Estimates, from a fitted model

The ML-estimated static dielectric constant ε(0) associated with GeLi2MgO4 is 5.7.
If I recall correctly, PbTi0.46Hf0.54O3 has an ML-estimated static relative permittivity of 410.
For Mg9Mn3In6Sn2O28: ML-estimated static relative permittivity ≈ 12.9
The ML-estimated ε_0 of KAsF4 is 6.9 at ambient temperature.